Please note that all values here are machine-learned estimates of the indicated method's results, not actual calculations or measurements. Some random noise has been added.

The ML-estimated r²SCAN functional places the best-site segregation energy (interface minus semiconductor interior) for beryllium on the Si sublattice at an interface site in the Ga (α-gallium)/Si(111) stack (remark: an idealized interface) at about -0.6 eV.
Within ML-estimated r²SCAN, the interface segregation energy for substitutional tin at the plane of contact between VGe2 and SiGe(001) (remark: an idealized interface) comes to about -0.38 eV.
For Cr3Si on Si(001) with sulfur at a site normally held by Si at the interface (remark: an idealized interface), the interface segregation energy (lowest-energy interface site minus semiconductor bulk site) expected from ML-estimated r²SCAN is -2.6 eV.
Applied to an interstitial nitrogen atom at the plane of contact between TaNi3 and Si(001) (remark: an idealized interface), ML-estimated r²SCAN gives the segregation energy (energy change on moving the dopant from inside the semiconductor to its most stable interface site) as -1.7 eV.
The ML-estimated r²SCAN data give the solute segregation energy (energy with the dopant at its preferred interface site less that with it in the semiconductor) for one zinc atom in place of a host Si atom at an interface site in the a-ErLaO3/Si(001) stack (remark: an idealized interface; a learned potential made the glass) as 0.00 eV.
The ML-estimated r²SCAN functional places the segregation energy (best interface site versus semiconductor bulk, negative values favour pile-up) for the sodium interstitial at the interface of Si(111) with an overlayer of ScSi (remark: an idealized interface) at 0.02 eV.
For boron substituting for Si at the plane of contact between Ta and Si(110) (remark: an idealized interface), we find the ML-estimated r²SCAN minimum segregation energy (interface minus semiconductor interior, at the most favourable site) to be -0.2 eV.
The entry for an interstitial manganese atom at the interface that Si(001) forms with Sc (remark: an idealized interface) records the ML-estimated r²SCAN segregation energy per atom (most stable interface position minus a position inside the semiconductor) as -2.1 eV.
In ML-estimated r²SCAN, the bulk-to-interface transfer energy (dopant energy at the best interface site minus that in the semiconductor) associated with interstitial sulfur at the boundary between SiGe(110) and a film of RhGa (relaxed from COD 1540930) (remark: an idealized interface) is -2.44 eV.
Method: ML-estimated r²SCAN; property: energy of segregation (dopant at the optimal interface site minus dopant in the semiconductor); structure: an interface between Nb3Ga2 (relaxed from COD 1523839) and Si(110) containing substitutional boron (remark: an idealized interface); value: -1.01 eV.
According to ML-estimated r²SCAN, the energy of segregation (dopant at the optimal interface site minus dopant in the semiconductor) for an interstitial zirconium atom at the junction of TiNi2Ga and Si(001) (remark: an idealized interface) equals about -1.8 eV.
The minimum segregation energy (interface minus semiconductor interior, at the most favourable site) obtained with ML-estimated r²SCAN for magnesium substituting for Si at the buried interface of Ta5Si3 (relaxed from COD 1528331)-covered Si(111) (remark: an idealized interface) is about -2.8 eV.
Modelling titanium at an interstitial site at the buried interface of ScNiSi-covered Si(111) (remark: an idealized interface) with ML-estimated r²SCAN, one finds that the segregation energy is about -0.4 eV.
With ML-estimated r²SCAN, the segregation energy (best interface site versus semiconductor bulk, negative values favour pile-up) for substitutional antimony at the interface between Sn (white tin) and Si(001) (remark: an idealized interface) is -0.8 eV.
ML-estimated r²SCAN puts the minimum segregation energy (interface minus semiconductor interior, at the most favourable site) for the Na_i defect placed at the VSi2 (CrSi2 type)-on-Ge(001) interface (remark: an idealized interface) at about -1.8 eV.
ML-estimated r²SCAN interface segregation energy for substitutional aluminum on the Si site at the interface between Mg (hcp) and Si(110) (remark: an idealized interface): about -0.8 eV.
Checked the ML-estimated r²SCAN dopant segregation energy (best interface site relative to the semiconductor interior, negative if the interface is preferred) for the Sn_Si substitutional defect located at the Si(001)/TiIr (relaxed from COD 1523519) boundary (remark: an idealized interface) and got -0.27 eV.
